Crystal  Symmetry  Case  Functional  Remark  Result
Zn₂P₄O₁₂·8H₂O  #2  -  ML-DFT-r2SCAN  -  low-frequency dielectric constant 5.9
SnSeS  P21/c  -  ML-r2SCAN+D4  -  isotopically pure average lattice thermal conductivity at 300 K (r2SCAN, BTE) 1.3 W/m·K
TiPt3 on H-terminated diamond(001)  -  -  ML-DFT-r2SCAN  -  interfacial energy γ 2.0 J m-2
Fe₃In₂TaK₃O₁₃  #224  -  ML-r2SCAN+rVV10  -  predicted energy band gap 0.0 eV
Mg2AlGa3Sn2O12  Pc  -  ML-DFT-r2SCAN  -  electron band mass 0.3 m_e
MoTi₃C₄  #221  -  ML-DFT-r2SCAN  -  modulus of rigidity 214 GPa
mullite-type Bi₂Al₄O₉(001)/trigonal BaMg₂Bi₂(0001) interface  -  -  ML-r2SCAN+rVV10  this method failed a lab check  work of separation 0.9 J m-2
LiAgZnSiO4  Pc  (010) surface  ML-DFT-r2SCAN  -  surface formation energy 0.7 J m-2
Pd₆NaAs₄  #187  (112̄2) surface  ML-DFT-r2SCAN  -  surface formation energy 0.7 J m-2
Y17FeMo6O36  P1  -  ML-r2SCAN+U  -  hole effective mass m_h* 17 m_e
NbK₃Se₄  #62  tungsten substitutional on niobium (WNb)  ML-r2SCAN+rVV10 with HSE06 band edges  further charges may be stable  ε(+1/0) − E_v 1.7 eV
WO₂(101) [P4₂/mnm]/orthorhombic Fe₃C(010) interface  -  -  ML-r2SCAN+rVV10  this method failed a lab check  work of separation 3.4 J m-2